Estimates for ideal, clean interfaces

| Compound | Functional | Remark | W_sep [J/m^2] |
|---|---|---|---|
| hexagonal Nb₄AlC₃(0001) on top of orthorhombic AuSn₄(010) | ML-predicted r²SCAN+rVV10 | - | 3.01 |
| rock-salt HgPo(100) on top of orthorhombic BaH₂(011) | ML-predicted r²SCAN+rVV10 | this method failed a lab check: work of separation | 0.73 |
| cubic YZn(110) on top of rhombohedral BaGeF₆(01-12) | ML-predicted r²SCAN+rVV10 | this method failed a lab check: work of separation | 1.29 |
| trigonal SiTe₂(0001) on top of bcc Nb(100) | ML-predicted r²SCAN+rVV10 | - | 3.31 |
| tetragonal Ba₂HfS₄(001) on top of cubic InSb(110) | ML-predicted r²SCAN+rVV10 | - | 0.35 |
| cubic YB₁₂(110) on top of cubic YH₂(110) | ML-predicted r²SCAN+rVV10 | - | 3.12 |
| Pnma PtSi(101) on Fddd TiSi2(010) | ML-predicted r²SCAN+rVV10 | - | 2.84 |
| cubic LaRh₂(111) on top of rhombohedral LaAlO₃(0001) | ML-predicted r²SCAN+rVV10 | this method failed a lab check: work of separation | 1.77 |
| Re(0001) on ZrO2-ended BaZrO3(001) (cubic perovskite structure) | ML-predicted r²SCAN+rVV10 | this method failed a lab check: a work of adhesion's change between two substrates | 1.42 |
| hexagonal Zr₅Si₃(0001) on top of cubic ScPt(111) | ML-predicted r²SCAN+rVV10 | - | 3.86 |
| tetragonal MoO₂(101) on top of tetragonal La₂Pd₂O₅(110) | ML-predicted r²SCAN+rVV10 | this method failed a lab check: work of separation | 1.92 |
| fcc Pt(100) on top of cubic CsH(100) | ML-predicted r²SCAN+rVV10 | this method failed a lab check: work of separation | 1.96 |